Surrogate-model predictions

| compound | case | functional | remark | thermodynamic charge transition level (+1/0) from the valence band [eV] |
|---|---|---|---|---|
| 4H-SiC | Ga substituting for Si paired with a Fe_i interstitial | surrogate HSE06 | shallow levels aren't counted | 0.96 |